- Mo6Bi2Ge (space group P-62m): ML-r2SCAN meta-GGA maximum spin moment within an atomic sphere 0.53 μB